Machine-learning estimates for known or invented materials:

Q: What does ML-r2SCAN+rVV10 with HSE06 band edges give for the orthorhombic ScAlN₂ (110) [wurtzite (10-10)]/cubic BaSnO₃ (100) heterojunction, fit 2?
A: The valence offset (film less substrate) is 1.69 eV.

Task: estimate the ML-r2SCAN+rVV10 with HSE06 band edges result for the cubic LiF (100)/monoclinic Y₂SiO₅ (101̄) heterojunction.
Answer: valence offset (film less substrate) -2.56 eV

Q: What does ML-r2SCAN+rVV10 with HSE06 band edges give for the rhombohedral NaN₃ (011̄2)/cubic NaCl (100) heterojunction?
A: The valence offset (film less substrate) is 1.35 eV.

Q: What does ML-r2SCAN+rVV10 with HSE06 band edges give for P21/m HfSe3(001) on Pc Ag2ZnSiS4(010)?
A: The valence offset (film less substrate) is 0.65 eV.

Q: What does ML-r2SCAN+rVV10 with HSE06 band edges give for the tetragonal ZnGa₂S₄ (100)/cubic NaBr (100) heterojunction?
A: The valence offset (film less substrate) is -1.06 eV.

Q: What does ML-r2SCAN+rVV10 with HSE06 band edges give for the orthorhombic RuGa₂ (010)/cubic BaSnO₃ (100) heterojunction?
A: The valence offset (film less substrate) is 3.03 eV.

Task: estimate the ML-r2SCAN+rVV10 with HSE06 band edges result for the orthorhombic InS (010)/monoclinic Y₂Si₂O₇ (110) heterojunction.
Answer: valence offset (film less substrate) 2.41 eV

Task: estimate the ML-r2SCAN+rVV10 with HSE06 band edges result for the cubic Si (100)/orthorhombic Al₂TiO₅ (010) heterojunction.
Answer: valence offset (film less substrate) 3.63 eV

Q: What does ML-r2SCAN+rVV10 with HSE06 band edges give for the orthorhombic SrGa₂Te₄ (010)/monoclinic Ta₂O₅ (100) heterojunction?
A: The valence offset (film less substrate) is 4.18 eV.

Task: estimate the ML-r2SCAN+rVV10 with HSE06 band edges result for the monoclinic Ca₃WO₆ (101̄)/orthorhombic La₂TiO₅ (001) heterojunction.
Answer: valence offset (film less substrate) -0.13 eV

Q: What does ML-r2SCAN+rVV10 with HSE06 band edges give for the cubic LiCl (100)/cubic BeS (110) heterojunction?
A: The valence offset (film less substrate) is -1.67 eV.

Task: estimate the ML-r2SCAN+rVV10 with HSE06 band edges result for the tetragonal TeO₂ (110)/cubic CdTe (100) heterojunction.
Answer: valence offset (film less substrate) -1.70 eV